Estimates, from a fitted model

Columns: ML-estimated formation enthalpy [eV per atom]; ML-estimated bulk modulus [GPa]; ML-estimated Debye characteristic temperature [K]
Ta2Zr = -0.05 143 182
Na3AlBr6 = -1.72 16.3 168
Mn3Al2(GeO4)3 = -2.44 172 607
Mg(GaH4)2 = 0.00 11.8 273
MnBr5 = -0.59 9.6 121
Dy2Se3 = -2.10 71 235
Nd6Ta4Ti6O31 = -3.47 147 450
Au2La8O15 = -3.13 127 341
GaC (#221) = 0.34 132 532
NbAgSb2 = -0.20 92 252
F0.3I0.7S1.97 = -0.18 11.4 148
Ag6As5N3O11 = -0.64 43.0 213
Fe(BrO3)3 = -0.25 33.0 266
Br6LaNaRb2 = -2.12 14.8 143
Cs3FeSb2 = -0.48 14.8 114
Sn2H8O3B2 = -0.72 14.0 246
Hg6Tl4Sm2Te8S3 = -0.58 29.7 126
Sc2C2 = -0.71 158 726
SnCu8Te6 = -0.17 53 203
PTeF9 = -2.41 13.2 198
Sn4Rb = -0.21 30.0 161
TaO3 = -2.91 148 413
RbGdCl4 = -2.54 23.8 187
V2Nd = 0.08 75 188